Estimates for ideal, clean interfaces

ML-estimated r²SCAN+rVV10 run on interface between Ag (111) and Mo-terminated MoB₂ (0001) (rhombohedral MoB₂ structure) (remark: this method has passed no lab check, and failed one on pairs that react) finished: interfacial cleavage energy = 3 J/m²